ML estimates:

R-3 ZnGeO3(0001) on F-43m SiGe(110)
functional: ML-r2SCAN+rVV10 with HSE06 band edges
valence band offset (ZnGeO<sub>3</sub> relative to SiGe): -3.30 eV

LaOCl(001) (P4/nmm)/AlGaN<sub>2</sub>(100) (Pmc2<sub>1</sub>) [wurtzite (11-20)] interface
functional: ML-r2SCAN+rVV10 with HSE06 band edges
valence band offset (LaOCl relative to AlGaN<sub>2</sub>): -1.64 eV

Bi<sub>2</sub>O<sub>2</sub>Se(103) (I4/mmm)/As<sub>2</sub>Te<sub>3</sub>(001) (C2/m) interface
functional: ML-r2SCAN+rVV10 with HSE06 band edges
valence band offset (Bi<sub>2</sub>O<sub>2</sub>Se relative to As<sub>2</sub>Te<sub>3</sub>): -0.78 eV

P63/m Si3N4(0001) on P-3m1 SrMg2As2(0001)
functional: ML-r2SCAN+rVV10 with HSE06 band edges
valence band offset (Si<sub>3</sub>N<sub>4</sub> relative to SrMg<sub>2</sub>As<sub>2</sub>): -0.88 eV